| Compound | Space group | Method | Result |
|---|---|---|---|
| monoclinic Mn3Ge4Pd8Pt3 | P2/m | ML-r²SCAN | interband part of Im ε(ω) at a photon energy of 3 eV 14 |
| Sr2AgGe2 | C2/m | ML-r²SCAN | interband part of Im ε(ω) at a photon energy of 5 eV 5.8 |
| Cmcm TiSi2(010)/Fddd Ag2SeO4(001) stack | - | ML-r2SCAN+rVV10 | interfacial dipole shift -1.8 eV |
| hexagonal Bi6Ga2Ge3 | P-62m | ML-r²SCAN | ωp,max 3.9 eV |